A fitted model's guesses for real and hypothetical materials

[ML-HSE06] Ti6VTe2 [P-62m]: estimated electronic band gap = 0.0 eV
[ML-r²SCAN+U] CuLa4CoO8 [Cmmm], (110) surface, from the bulk band edges: IP = 3.0 eV
[ML-r2SCAN] GeIrS3 [P21/m], (010) surface: γ_surf = 0.3 J m-2
[ML-r2SCAN] TiV3Au32 [Cm]: E_form = -0.1 eV per atom
[ML-r²SCAN+rVV10] Ta (110) deposited on Y2SiO5 (−111) (remark: this method failed a lab check): ideal work of separation (W_sep) = 1.6 J m-2
[ML-r2SCAN] a-Ta0.38Y0.37Si0.25O1.243N0.508 (remark: a learned potential made the glass): estimated energy gap including band tails = 3.0 eV
[ML-r2SCAN] NiAl3Ge3 [P3m1]: E_form = -0.1 eV per atom
[an ML model of a dielectric-dependent hybrid with spin–orbit coupling] YInO3/LaAl0.25Sc0.75O3 interface (substrate: SrHf0.5Ti0.5O3(001)) (remark: this method failed a lab check): valence band offset Ev(YInO3) − Ev(LaAl0.25Sc0.75O3) = 0.1 eV
[ML-r²SCAN+rVV10 with HSE06 band edges] Pmmn RuB2(100) on P63mc ZnS(0001)A [4H polytype] (remark: this method failed a lab check): n-type Schottky barrier height = 1.7 eV
[ML-r2SCAN] (001)-oriented V2InFeMo2Pt12 surface [Amm2]: workfunction = 4.8 eV
[ML-r2SCAN] GdO3 [P63/mmc], (10-11) surface: workfunction = 5.3 eV
[ML-r2SCAN] (100)-oriented Ti3Pt2CuInSn2 surface [Imm2]: γ_surf = 1.8 J m-2
[ML-r2SCAN] SiO2/HfO2 (amorphous, oxide dipole layer with V/Lu = 75/25) (remark: a learned potential made the glass; this method failed a lab check; the HfO2 is largely crystalline): change in threshold voltage = -0.15 V
[ML-r2SCAN] Mg2AgAu [P63/mmc]: shear modulus G = 30 GPa
[an ML model of a dielectric-dependent hybrid with spin–orbit coupling] NaTa0.25Sb0.75O3/K0.5Ag0.5TaO3 interface (substrate: CaTiO3(001)) (remark: this method failed a lab check): conduction band offset Ec(K0.5Ag0.5TaO3) − Ec(NaTa0.25Sb0.75O3) = -0.2 eV
[ML-r²SCAN with HSE06 band edges] O-terminated diamond (110) covered by W5Si3 (remark: this method failed a lab check): n-type Schottky barrier height = 3.2 eV